Predictions of a model fitted to DFT for known or invented materials:

ML-r2SCAN meta-GGA gives the neutral point defect V_N in rhombohedral BHfN2 in R-3m, No. 166 (N-rich growth conditions) a formation energy E_f of 3.66 eV.